Machine-learning estimates, not calculations

A single B atom replacing Si next to the Sc_Si substitutional defect in α-quartz SiO2 (P3221) was studied in estimated HSE06, where its complex binding energy with E_F at the valence band's top equals 1.3 eV.
Within surrogate HSE06, a vacancy left by a missing Sb atom and Zr on the Ga sublattice on neighbouring sites in GaSb-I is found to have a binding energy for Zr_Ga(+1) + v_Sb(+1) → Zr_Ga–v_Sb(+2) of 0.27 eV.